About these data: all values are estimated by a machine-learned model of the named method and are neither calculated nor measured. Some random noise has been added.

Based on ML-predicted HSE06, the pair binding energy (neutral charge states, negative if unbound) for the Sn_Ga substitutional defect with the Y-on-Ga substitution as its nearest neighbour in zinc-blende GaP is estimated at about 0.46 eV.
Estimated pair stabilization energy (energy saved by combining two neutral defects into a neutral complex) for Zn at an interstitial site with the P_O substitutional defect as its nearest neighbour in cuprite Cu2O (ML-predicted HSE06): 1.9 eV.
With exchange and correlation described by ML-predicted HSE06, the pair stabilization energy (energy saved by combining two neutral defects into a neutral complex) for the nearest-neighbour pair of As occupying one O site and a single Na atom replacing Ge in quartz-type GeO2 is 5.8 eV.
Modelling the 1NN complex of an interstitial F atom with Sn occupying one Sr site in tetragonal SrTiO3 with ML-predicted HSE06, one finds that the complex binding energy (sum of the two neutral formation energies minus that of the neutral pair) is about 3.19 eV.
Modelling N occupying one S site directly beside interstitial Hf in zinc-blende ZnS (remark: all defects neutral) with ML-predicted HSE06, one finds that the defect-defect binding energy is 3.7 eV.
For reference, the ML-predicted HSE06 binding energy (separated minus paired, all defects neutral) for the In monovacancy directly beside Ni on the Ga sublattice in In0.5Ga0.5As, with In and Ga in alternate (001) planes (the real alloy is mostly random) is about -0.13 eV.
For a system consisting of a defect pair in quartz-type GeO2 with one H atom in an interstitial position next to a single Ni atom replacing Ge, the ML-predicted HSE06 complex binding energy (sum of the two neutral formation energies minus that of the neutral pair) is about 4.49 eV.
System: a defect pair in ZrSiO4 with the F-on-O substitution next to interstitial Co; functional: ML-predicted HSE06; neutral-pair binding energy: about -0.21 eV.
Density functional theory with ML-predicted HSE06 puts the neutral binding energy (referenced to the two isolated neutral defects, positive if pairing is favoured) for a single Ta interstitial next to As substituting for Se in bulk 2H-WSe2 at about 2.03 eV.
For substitutional Pd on the Sn site and Te substituting for O in adjacent positions in the SnO (P4/nmm) lattice (remark: all defects neutral), the ML-predicted HSE06 pair binding energy is 1.50 eV.
In the ML-predicted HSE06 description of SrTiO3 with one W atom in place of a host Ti atom sitting right next to a vacant Ti site, the neutral-pair binding energy is 2.43 eV.
For the nearest-neighbour configuration of one P atom in place of a host Hf atom and one Bi atom in place of a host O atom in HfO2 (Pca21), the neutral-pair binding energy at the ML-predicted HSE06 level of theory is 6.2 eV.
Density functional theory with ML-predicted HSE06 puts the binding energy (energy released when two neutral defects form a neutral pair) for an adsorbed F atom with one Br atom in place of a host Se atom as its nearest neighbour in monolayer MoSe2 at 1.82 eV.
Within the ML-predicted HSE06 approximation, the binding energy (separated minus paired, all defects neutral) for substitutional Br on the Sb site immediately neighbouring a single Sc interstitial in zinc-blende GaSb takes the value 0.56 eV.
